# Estimates from a network trained on simulations for materials that may not exist

Compound; Space group; System; Functional; Remark; Result
KC3ON4H; #43; -; ML-r²SCAN, quasi-harmonic to first order; -; mean linear thermal expansion at 300 K by r2SCAN 25.7 10⁻⁶/K
MgO7Si2Sr2; #113; Sc_{Mg} center; ML-DD-RSH-CAM; further charges may be stable; transition level above valence band (0/-1) 8.20 eV
a-As39Ge8S53; -; -; an ML model of a learned potential; -; density 3.06 g/cm³
LaNO2Ti; #4; (11-1)-oriented surface; ML-DFT-r2SCAN; -; ionization potential 5.20 eV